Estimates for ideal, clean interfaces

According to ML-estimated r²SCAN+rVV10, Im-3m Li(110) on P63/mmc Dy(0001) has a work of interfacial separation of 1.4 J m⁻².

At the ML-estimated r²SCAN+rVV10 level, TiO2-ended cubic perovskite-structured SrTiO3 (001) covered by Rh (001) (remark: this method failed a lab check: a work of adhesion's change between two substrates) shows a work of separation (WoS) of 1.75 J m⁻².

At the ML-estimated r²SCAN+rVV10 level, a film of Pnma Cr3C (011) on Fm-3m GeTe (100) (remark: this method failed a lab check: work of separation) shows a work of interfacial separation of 3.03 J m⁻².

According to ML-estimated r²SCAN+rVV10, a film of Pnnm OsP2 (010) on I41/amd TbPO4 (110) has a work of interfacial separation of 1.01 J m⁻².

At the ML-estimated r²SCAN+rVV10 level, a film of C2/c BiVO4 (11-1) on P63/mmc BN (0001) shows a work of interfacial separation of 0.36 J m⁻².

At the ML-estimated r²SCAN+rVV10 level, a film of P4/mmm NbRu (101) on Pnnm FeAs2 (101) (remark: this method failed a lab check: work of separation) shows a work of interfacial separation of 3.7 J m⁻².

At the ML-estimated r²SCAN+rVV10 level, In2O3 (01−12) (corundum type) covered by Al (001) (remark: this method failed a lab check: a work of adhesion's change between two substrates) shows a work of separation (WoS) of 2.3 J m⁻².

According to ML-estimated r²SCAN+rVV10, a film of Fm-3m Co (110) on P-3m1 HfS2 (0001) (remark: this method failed a lab check: work of separation) has a work of interfacial separation of 1.23 J m⁻².

At the ML-estimated r²SCAN+rVV10 level, a film of C2/c Pd5B2 (100) on Cm ScAl3N4 (010) [wurtzite (11-20)] (remark: this method failed a lab check: work of separation) shows a work of interfacial separation of 2.24 J m⁻².

At the ML-estimated r²SCAN+rVV10 level, scheelite-structured LiYF4 (112) covered by Ce (111) (remark: this method failed a lab check: a work of adhesion's change between two substrates) shows a work of separation (WoS) of 0.81 J m⁻².

At the ML-estimated r²SCAN+rVV10 level, a film of F-43m ScNiSb (110) on R-3m B6As (10-11) shows a work of interfacial separation of 2.34 J m⁻².

According to ML-estimated r²SCAN+rVV10, a film of F-43m BeTe (100) on I-4 Cu2ZnSnSe4 (001) has a work of interfacial separation of 1.77 J m⁻².

According to ML-estimated r²SCAN+rVV10, P6/mmm YCu5(0001) on Pm-3m YB6(111) has a work of interfacial separation of 2.68 J m⁻².

According to ML-estimated r²SCAN+rVV10, Fm-3m HfN(100) on Pnnm FeSe2(010) (remark: this method failed a lab check: work of separation) has a work of interfacial separation of 1.59 J m⁻².

At the ML-estimated r²SCAN+rVV10 level, a film of I-42m V3S (101) on I4/mcm W2B (211) shows a work of interfacial separation of 4.57 J m⁻².

According to ML-estimated r²SCAN+rVV10, a film of Pa-3 PdAs2 (100) on P-4m2 InGaSb2 (001) [zincblende (100)] (remark: this method failed a lab check: work of separation) has a work of interfacial separation of 0.96 J m⁻².

At the ML-estimated r²SCAN+rVV10 level, R-3m MgCN2(01-12) on P-3m1 MgBr2(0001) shows a work of interfacial separation of 0.26 J m⁻².

At the ML-estimated r²SCAN+rVV10 level, a film of Fd-3m YPt2 (111) on P63/mmc ZrNi3 (0001) shows a work of interfacial separation of 3.93 J m⁻².

According to ML-estimated r²SCAN+rVV10, a film of P6/mmm AlB2 (10-11) on Fdd2 Au2O3 (100) (remark: this method failed a lab check: work of separation) has a work of interfacial separation of 5.2 J m⁻².

At the ML-estimated r²SCAN+rVV10 level, P42/mnm RuO2(100) on C2/m Ga4GeO8(001) (remark: this method failed a lab check: work of separation) shows a work of interfacial separation of 1.51 J m⁻².

According to ML-estimated r²SCAN+rVV10, a film of P63/mmc Ti3SiC2 (10-12) on P6/mmm VB2 (10-12) has a work of interfacial separation of 4.29 J m⁻².

According to ML-estimated r²SCAN+rVV10, a film of Pmmn Cu3Al (001) on I4/mmm NbGa3 (001) has a work of interfacial separation of 2.84 J m⁻².

According to ML-estimated r²SCAN+rVV10, calcite-structured MgCO3 (10−14) covered by Hf (0001) (remark: this method failed a lab check: a work of adhesion's change between two substrates) has a work of separation (WoS) of 0.91 J m⁻².

At the ML-estimated r²SCAN+rVV10 level, a film of P63/mmc Tm (10-11) on Fm-3m NbN (100) shows a work of interfacial separation of 2.93 J m⁻².

According to ML-estimated r²SCAN+rVV10, a film of Fm-3m NiSi2 (111) on Pnma Ca2GeO4 (100) (remark: this method failed a lab check: work of separation) has a work of interfacial separation of 0.74 J m⁻².

At the ML-estimated r²SCAN+rVV10 level, a film of C2/m Ti8Se3 (001) on F-43m GaP (110) (remark: this method failed a lab check: work of separation) shows a work of interfacial separation of 2.1 J m⁻².

According to ML-estimated r²SCAN+rVV10, a film of Pm-3m HoMg (100) on Fm-3m Ir (111) has a work of interfacial separation of 4.36 J m⁻².

According to ML-estimated r²SCAN+rVV10, a film of P4/mmm CuAu (001) on Fm-3m BaO (100) (remark: this method failed a lab check: work of separation) has a work of interfacial separation of 1.28 J m⁻².

At the ML-estimated r²SCAN+rVV10 level, a film of Fm-3m Ir2P (100) on P4/nmm PrOCl (001) (remark: this method failed a lab check: work of separation) shows a work of interfacial separation of 0.99 J m⁻².

At the ML-estimated r²SCAN+rVV10 level, a film of P6/mmm ScB2 (10-11) on I4/mcm CsN3 (110) (remark: this method failed a lab check: work of separation) shows a work of interfacial separation of 0.28 J m⁻².

According to ML-estimated r²SCAN+rVV10, a film of Fm-3m LiF (100) on Pnnm RuP2 (101) has a work of interfacial separation of 0.3 J m⁻².

At the ML-estimated r²SCAN+rVV10 level, a film of Pnma NiGe (101) on P-3m1 Nd2O2Se (0001) (remark: this method failed a lab check: work of separation) shows a work of interfacial separation of 1.27 J m⁻².